Sn₆Co₉Ti₆Pu [Pm]; ML-r²SCAN; lowest plasmon 17 eV
Cu₄Pd₃Ni [Immm]; ML-r²SCAN; lowest plasmon 11 eV
Zr3Rh2Pd3 [P-62m]; ML-r²SCAN; lowest plasmon 11 eV
TaHf₃C₄ [R3̄m]; ML-r²SCAN; lowest plasmon 22 eV
Ga₉Ir₃Sr₂ [Cmcm]; ML-r²SCAN; lowest plasmon 15 eV
NiSr₆Na₂ [Fm3̄m]; ML-r²SCAN; lowest plasmon 4 eV
NaGeS2 [R-3m]; ML-r²SCAN; lowest plasmon 2 eV
TcAuPtNb [P4mm]; ML-r²SCAN; lowest plasmon 12 eV
Zr₄GeH₂Si [P6̄m2]; ML-r²SCAN; lowest plasmon 17 eV
Ta₄SiTe₅ [C2/m]; ML-r²SCAN; lowest plasmon 19 eV
CuZn₁₃Sc₂Mg₁₇ [C2]; ML-r²SCAN; lowest plasmon 12 eV
LaGe4Cu [Pmma]; ML-r²SCAN; lowest plasmon 15 eV
PbNi₄Co₄Ga₂Sr₃ [C2/m]; ML-r²SCAN; lowest plasmon 12 eV
Ni₃Zr₂Mg₂ [R3̄m]; ML-r²SCAN; lowest plasmon 14 eV
Sc₂VAs [Fm3̄m]; ML-r²SCAN; lowest plasmon 16 eV
Ir₃Ga₄Al₈Mg₃ [P1̄]; ML-r²SCAN; lowest plasmon 17 eV